A fitted model's guesses for materials that may not exist:

When Cd(10-10)/single-layer α-In2Se3 (tetrahedral In down) is calculated with ML-r²SCAN+rVV10, the unrelaxed separation energy per unit area is 0.3 J/m2. When AgBaCoF6 (space group #5) is calculated with ML-r²SCAN+U and HSE06, the static ε_r is 8. When the LaScO3/LaAl0.75Y0.25O3 heterojunction, pseudomorphic on LaAl0.75Y0.25O3(001) is calculated with an ML model of a dielectric-dependent hybrid + spin-orbit coupling (remark: this method failed a lab check), the valence band lineup (LaScO3 measured from LaAl0.75Y0.25O3) is 0.1 eV. We ran ML-DD-RSH-CAM on a Co dopant on an Al site (CoAl) in cuprous tetrachloroaluminate (space group #112) (remark: further charges may be stable) and found that its E(1-/0) - E_VBM is 2.9 eV. When Sn(100) on Zr-ended CaZrO3(010) (orthorhombic perovskite structure) is calculated with ML-r²SCAN+rVV10 with HSE06 band edges, the n-type Schottky barrier height is 2.0 eV. When NaFe5Br12 (space group C2/m) is calculated with ML-DFT-HSE06, the predicted band gap is 0.7 eV. When amorphous 50.3ZnO·35.4HfO2·14.3Lu2O3 is calculated with ML-r²SCAN+rVV10 (remark: a learned potential made the glass), the modulus of elasticity in tension is 112 GPa. We ran ML-DFT-r2SCAN on Rh3Cu2Pd5 (space group P4/mmm) and found that its shear modulus is 74 GPa. We ran ML-r²SCAN+rVV10 on F-43m BP(111)B on R-3m Bi2GeTe4(0001) (remark: this method failed a lab check) and found that its ideal work of separation is 0.5 J/m2. We ran ML-DFT-r2SCAN on AlY6Zn5 (space group #65) and found that its E_form is -0.4 eV/atom. When AlP0.1875Sb0.8125/InAs0.125P0.875 on GaSb(001) is calculated with ML-HSE06 + spin-orbit coupling (remark: this method failed a lab check), the conduction band lineup (InAs0.125P0.875 measured from AlP0.1875Sb0.8125) is -0.8 eV. We ran ML-DFT (LDA) on AuGe4Hf2 (151) (space group #63) and found that its workfunction is 4.6 eV. When tetragonal Ca4Sb2O(001) on a rhombohedral SrCN2(01-12) substrate is calculated with ML-r²SCAN+rVV10 with HSE06 band edges, the valence band lineup (Ca4Sb2O measured from SrCN2) is 2.6 eV. We ran ML-r²SCAN+rVV10 on a learned potential's paths on vacancy-mediated O self-diffusion in tin(II) oxide (space group #62) (ion charge: -2, path: the easiest) and found that its migration energy is 0.8 eV. When amorphous 97.4SiO2·1.5Al2O3·1Y2O3 is calculated with an ML model of a learned potential, the mass per unit volume is 2.2 g/cc. When a Hf-on-Al antisite (HfAl) in Al2Hf2O7 (space group #15) is calculated with ML-r²SCAN with HSE06 band edges (remark: further charges may be stable), the E(0/1+) - E_VBM is 5.6 eV. We ran ML-r²SCAN+rVV10 on monolayer phosphorene on ZrTe2 and found that its unrelaxed separation energy per unit area is 0.3 J/m2. We ran ML-DFT-r2SCAN on In7N8Y (space group #156) and found that its ion-clamped dielectric constant (r²SCAN) is 8.0. We ran ML-DD-r²SCANH on KPS2 (space group Cc) and found that its predicted band gap is 4.1 eV. When Pm-3m TmTl(100) on Pm-3m BaSnO3(100) is calculated with ML-r²SCAN+rVV10 with HSE06 band edges (remark: this method failed a lab check; 4f levels left out), the n-type Schottky barrier height is -0.9 eV. We ran ML-DFT-r2SCAN on F9GaSrZr (space group #67) and found that its E_form is -3.7 eV/atom. When a hexagonal NdGa2(0001)/hexagonal CaAgAs(10-10) Schottky contact is calculated with ML-r²SCAN+rVV10 with HSE06 band edges (remark: this method failed a lab check; 4f levels left out), the n-type Schottky barrier height is 0.0 eV. When a monoclinic TaAs2(10-1)/rhombohedral B(10-11) Schottky contact is calculated with ML-r²SCAN+rVV10 with HSE06 band edges (remark: this method failed a lab check), the n-type Schottky barrier height is 1.5 eV. When amorphous Er0.7Si0.3O1.65 on Ga2AsP is calculated with ML-r²SCAN with hybrid band edges (remark: a learned potential made the glass; this method failed a lab check; 4f levels left out), the conduction-edge offset (barrier for electrons) is 2.0 eV.